monoclinic potassium lutetium zirconium oxide (KLuZrO4) (No. 6) was studied in ML-DFT (r2SCAN), where its estimated electronic band gap equals 4.2 eV.
monoclinic chromium nickel silicide (CrNiSi2) (No. 4) was studied in ML-DFT (r2SCAN), where its estimated electronic band gap equals 0.0 eV.